Values estimated by a neural network (not simulated directly)

With ML-r2SCAN meta-GGA, we obtain for ClPdRbS4 (space group I4/mcm) a zero point energy of 37 meV/atom.
Calculations on CuSiAsS (space group R3m) with ML-r2SCAN meta-GGA yield a zero point energy of 44 meV/atom.